Properties predicted by machine learning for materials that may not exist (not first-principles results).

N migration by the interstitial mechanism in C6H12ClNO3 (P21) (charge: 2, path: the easiest) was studied in ML-HSE06 on a learned potential's paths, where its migration barrier Em equals 0.66 eV.

V(Sb) migration in orthorhombic CdSbAs (Pna2_1) (ion charge: 3, path: the easiest) was studied in ML-HSE06 on a learned potential's paths, where its migration barrier Em equals 0.99 eV.